Estimates, from a fitted model

ML-estimated band gap [eV]
H$_{4}$O$_{4}$ClBr: 4.80
Fe(NCO)$_{2}$: 3.38
Zn$_{0.8}$Mn$_{0.2}$S: 3.47
Cd$_{0.93}$Zn$_{0.07}$Te$_{0.96}$Se$_{0.04}$: 1.51
Sr$_{0.9557}$Cd$_{0.0398}$Pr$_{0.003}$TiO$_{3}$: 3.23
BaCdGeS$_{4}$: 3.31
K2PdB2: 1.67
Ag$_{3}$NbSe$_{4}$: 2.05
BaGa$_{1.9}$In$_{0.1}$GeS$_{6}$: 3.28
Sn$_{2}$C$_{6}$FeAs$_{6}$: 1.52
K2CrAg3S4: 1.40
Cu$_{2}$PtZnSe$_{4}$: 0.94
In0.97Au0.03SBr: 2.77
H$_{3}$IN$_{3}$NaO$_{3}$Te$_{3}$: 2.68
RbGeIn$_{3}$O$_{7}$: 3.51
Nd$_{10}$S$_{14}$O: 2.68
orthorhombic SrCeGe$_{2}$Se$_{6}$ (Pmc2$_{1}$): 1.66
CaCu$_{2}$(PO$_{4}$)$_{2}$: 2.85
KDySe2: 3.09
BaLaIn0.7Al0.3S4: 3.07
KYTe2: 2.44
Fd-3m LiVCuS4: 0.68
CuBiClO$_{2}$: 1.67
RuO$_{0.784}$S$_{1.176}$: 1.42